Rough figures, taken from calculations and perturbed at random

Compound & Symmetry & Case & Functional & Remark & Result \\
\hline
polar orthorhombic hafnium(IV) oxide & - & Taᵢ migration, q=+2, unpaired electrons: 1 & approximate r²SCAN & r2SCAN's barrier changed by +0.33 eV from the smaller supercell to the larger, so it may not be converged in the cell's size & [0 0 1] migration barrier 2.51 eV \\
beta-gallium sesquioxide & - & Si_Ga–Fe_Ga & approximate HSE & - & association energy (Fe_Ga[0] + Si_Ga[+] → (Fe_Ga-Si_Ga)[+], positive = bound) -0.14 eV \\
wurtzite aluminium nitride & - & Ti_Al–Be_Al & approximate HSE & - & (0/-) defect level above the top of the valence band 3.84 eV \\
alpha-gallium mononitride & - & Hᵢ–V_Ga & approximate HSE & - & (0/-) defect level above the top of the valence band 1.55 eV \\
monoclinic zirconium(IV) oxide & P2₁/c & Nb_Zr–C_O & approximate HSE & the host may rearrange around C_O–Nb_Zr(+5); C_O–Nb_Zr(+5) may not be converged & (5+/3+) defect level above the top of the valence band 2.14 eV \\
zinc-blende GaAs & F-43m & Be on Ga's site next to a vacancy of Ga & approximate HSE & Be_Ga–v_Ga(0) can rearrange into a lower defect; the host may rearrange around Be_Ga–v_Ga(0); Be_Ga–v_Ga can rearrange into a lower defect; v_Ga can rearrange into a lower defect & association energy (Be_Ga[-] + V_Ga[0] + h⁺ → (Be_Ga-V_Ga)[0], positive = bound) 0.38 eV \\
Si & Fd-3m & Ge migration by the vacancy mechanism, diamond-cubic, on Si's site, paired with a vacancy of Si, charge 0 & approximate HSE & - & migration barrier for 3D percolation 0.8 eV \\
zinc-blende carborundum & - & C_Si–B_Si & approximate HSE & - & (0/-) defect level below the bottom of the conduction band 1.43 eV \\
bixbyite In2O3 & Ia-3 & W on In's site & approximate HSE & at or just beyond a band edge in HSE06 & (3+/2+) defect level below the bottom of the conduction band -0.37 eV \\